Output of a DFT surrogate (not first-principles results):

We ran ML-HSE06 hybrid DFT on MoEuO<sub>4</sub>F (P2<sub>1</sub>/c, monoclinic) and found that its refractive index is 1.87.

We ran ML-r2SCAN meta-GGA on La2Ge5 (I-4) and found that its resistivity times mean free path is 44.3 ×10⁻¹⁶ Ω m².

We ran ML-r2SCAN meta-GGA on Ir<sub>3</sub>Hf<sub>2</sub>Si (R-3m, rhombohedral) and found that its sunlight absorbed by an opaque piece is 41.5 %.

When Au4MoO5 (I-4) is calculated with ML-r²SCAN+U, the magnetisation is 0.007 T.

We ran ML-r2SCAN meta-GGA on Ru<sub>6</sub>Ta<sub>10</sub>B (P-31m, trigonal) and found that its elastic constant (C11) is 421 GPa.

We ran ML-r²SCAN+rVV10 on NbAg<sub>3</sub>Se<sub>4</sub> (P-43m, cubic) and found that its Poisson ratio is 0.313.

We ran ML-r2SCAN meta-GGA on ZnIr<sub>5</sub>Sc<sub>6</sub> (Immm, orthorhombic) and found that its mean interband ε2 from 800 to 2500 nm is 55.6.

When α-hafnium nitride iodide is calculated with ML-r²SCAN and r²SCAN+rVV10, the birefringence is 0.425.